Estimated by a model fitted to DFT

compound  space group  case  functional  remark  result
monoclinic ZrO2  P21/c  Ni_Zr-Sr_Zr pair  surrogate HSE06  -  neutral binding energy 1.22 eV
C  Fd-3m  N_C-Se_C pair  ML-HSE06  -  neutral binding energy 2.29 eV
anatase TiO2  I41/amd  As_Ti-Mo_Ti complex  surrogate HSE06  -  pair binding energy (As_Ti(+1) + Mo_Ti(+1) → As_Ti–Mo_Ti(+2)) 0.03 eV
zinc-blende ZnS  F-43m  Be on Zn's site next to Y on Zn's site  estimated HSE06  -  binding energy (Fermi level at mid-gap) 0.24 eV
sinoite (Si2N2O)  -  Mn at a site normally held by Si adjacent to an interstitial H atom  ML-predicted HSE06  -  binding energy (Fermi level at mid-gap) 2.01 eV
β-Si3N4  -  Se-on-N substitution and substitutional Ba on the Si site side by side  estimated HSE06  shallow levels aren't counted  transition level above valence band (-1/-3) 5.61 eV
HfO2  -  interstitial B [-3], polar orthorhombic  ML-r2SCAN  -  migration enthalpy 1.35 eV
YOF  R-3m  Ru on interstitial sites [+1], rhombohedral  ML-HSE06  -  migration energy 1.54 eV
α-Al2O3  -  Li occupying one Al site adjacent to the F_O substitutional defect  ML-predicted HSE06  -  defect-pair binding energy for F_O(+1) + Li_Al(+1) → F_O–Li_Al(+2) 0.37 eV
bixbyite In2O3  -  nearest-neighbour configuration of Fe on the In sublattice and La occupying one In site  ML-estimated HSE06  -  binding energy of the pair in charge state +1 0.36 eV
AlAs  F-43m  migration of interstitial oxygen, zinc-blende, charge 0  ML-r2SCAN  -  migration barrier 2.09 eV
zincite (ZnO)  -  Cr_i interstitial beside a fluorine atom occupying an oxygen site  estimated HSE06  -  fixed-charge binding energy for F_O(+1) + Cr_i(+2) → F_O–Cr_i(+3) -1.08 eV
bixbyite Sc2O3  -  Cl_O + V_O complex with charge +1  surrogate HSE06  -  hopping barrier for long-range diffusion 3.69 eV
2H-MoS2  -  first-neighbour pair formed by B substituting for Mo and Ag occupying one Mo site  ML-HSE06  shallow levels aren't counted  -1/-2 level relative to the VBM 0.68 eV
hexagonal La2O3  P-3m1  Be in place of one La atom paired with a Cl atom at an interstitial site  surrogate HSE06  shallow levels aren't counted  depth of the 0/-1 level below the CBM 2.64 eV
alpha-quartz GeO2  P3121  one Ca atom in place of a host Ge atom directly beside a single Cd atom replacing Ge  estimated HSE06  -  binding energy (Fermi level at the conduction band's bottom) -2.16 eV
GaAs  F-43m  interstitial vanadium diffusion, zinc-blende, 1+ charge state  estimated HSE  -  migration barrier 0.98 eV
rutile SnO2  -  N on O's site next to Ti on Sn's site  estimated HSE06  shallow levels aren't counted  ε(+4/+3) − E_V 0.72 eV
zinc-blende GaP  -  Mo on Ga's site next to Sb on Ga's site  ML-estimated HSE06  -  equilibrium binding energy at the valence band's top -0.91 eV
diamond cubic Si  Fd-3m  Cu atom at an interstitial site beside Bi substituting for Si  ML-predicted HSE06  shallow levels aren't counted  thermodynamic charge transition level (+1/0) from the valence band 0.81 eV
bulk 2H-WS2  -  complex of substitutional tantalum on the tungsten sublattice and tantalum on the tungsten site  surrogate HSE06  -  complex binding energy with E_F at the conduction band's bottom -0.63 eV
rhombohedral LaAlO3  R-3c  complex of one Sb atom in place of a host Al atom and Ge on the Al sublattice at nearest-neighbour separation  ML-HSE06  shallow levels aren't counted  ε(+1/0) referenced to the valence band edge 4.94 eV
zinc-blende CdTe  -  Si on Cd's site next to Te on Cd's site  surrogate HSE06  -  pair binding energy for a Fermi level at mid-gap 0.15 eV
HfZrO4  Pc  one La atom in place of a host Zr atom directly beside B at a site normally held by Hf, an ordered alloy  ML-predicted HSE06  -  reaction energy gain for B_Hf(+1) + La_Zr(0) → B_Hf–La_Zr(+1) 1.71 eV
alpha-quartz SiO2  P3221  C on the O sublattice and one Li atom in an interstitial position side by side  ML-estimated HSE06  shallow levels aren't counted  (+2/+1) level measured from the valence band maximum 1.26 eV
4H-SiC  -  nearest-neighbour pair of one H atom in an interstitial position and the Sc_Si substitutional defect  ML-estimated HSE06  -  binding energy (positive if they attract) (Sc_Si(-1) + H_i(-1) → Sc_Si–H_i(-2)) -0.02 eV
YF3  -  Te atom at an interstitial site [0], orthorhombic  ML-HSE06  -  diffusion barrier 0.58 eV
cuprite Cu2O  -  Ti_Cu substitutional defect with an extra H atom between lattice sites as its nearest neighbour  ML-estimated HSE06  shallow levels aren't counted  thermodynamic +2/+1 level above the valence band 0.08 eV
fluorite CeO2  -  Fe_Ce-Sc_Ce complex  ML-predicted HSE06  shallow levels aren't counted  transition level for -2/-3 relative to the VBM 2.63 eV
hafnon, HfSiO4  -  C on Si's site next to P on O's site  ML-HSE06  shallow levels aren't counted  E_C − ε(+5/+3) 5.55 eV
crystalline InGaZnO4, with Ga and Zn ordered in rows  -  Re on Ga's site next to Ta on In's site  ML-HSE06  -  defect-pair binding energy for Re_Ga(+2) + Ta_In(+2) → Re_Ga–Ta_In(+4) -0.91 eV
ZnTe  -  N_int in the +1 charge state, zinc-blende  ML-estimated r2SCAN  -  migration energy 0.88 eV